Estimated by a model fitted to DFT

| formula | case | functional | result |
|---|---|---|---|
| zincite (ZnO) | complex of substitutional I on the O sublattice and an extra, interstitial O atom | ML-predicted HSE06 | pair binding energy (I_O(+1) + O_i(+1) → I_O–O_i(+2)) -0.24 eV |
| fluorite CaF2 | interstitial C adjacent to the Zn-on-Ca substitution | ML-estimated HSE06 | complex binding energy, Zn_Ca(-2) + C_i(-1) → Zn_Ca–C_i(-3) 0.18 eV |